Output of a DFT surrogate for possibly hypothetical materials

Within ML-r²SCAN, Hf$_2$Ni$_4$LaAg in P$\bar{6}$m2 is found to have an imaginary part of the interband dielectric function at 3 eV of 13.0.